Estimates for ideal, clean interfaces

We ran ML-estimated r2SCAN+rVV10 on an Ag$_3$PO$_4$(110)/UO$_3$(110) stack and found that its separation work is 0.8 J/m2.

We ran ML-estimated r2SCAN+rVV10 on a VB$_2$(10$\bar{1}$1)/Co$_2$FeAl(100) stack and found that its separation work is 4.2 J/m2.

When a Bi$_2$O$_2$Te(101)/LuVO$_4$(100) stack is calculated with ML-estimated r2SCAN+rVV10, the separation work is 0.5 J/m2.

When C2/m TiO(001) on P21/c MoO2(100) is calculated with ML-estimated r2SCAN+rVV10, the separation work is 2.7 J/m2.